# ML estimates for materials that may not exist (not simulated directly)

ML-DD-RSH-CAM run on monoclinic Al₇Na₇B₂S₁₇ (space group P2₁, monoclinic) finished: estimated band gap Eg = 5.6 eV
ML-hybrid DFT (HSE06) run on Y3Sn5Te10Se2 (space group Pm) finished: estimated band gap Eg = 0.0 eV